Learned estimates of DFT results (not simulated directly):

We ran ML-DFT-r2SCAN on ZnCuF4 (Pnc2, orthorhombic) and found that its hole effective mass is 10.0 m₀.
We ran ML-DFT-PBEsol on Y4ZnSbS (P63/mmc, hexagonal) and found that its modulus of elasticity in shear is 36.9 GPa.
When the (100) surface of F2TiSeS2 (C2/c, monoclinic) (from the bulk band edges) is calculated with ML-DFT-HSE06, the E_vac − E_VBM is 6.22 eV.
We ran ML-DFT-r2SCAN on the Ga–Ho antisite pair in Ho3Ga5O12 (Ia-3d, cubic) (charge: 0) and found that its energy required to interchange two atoms on nearby lattice sites is 2.76 eV.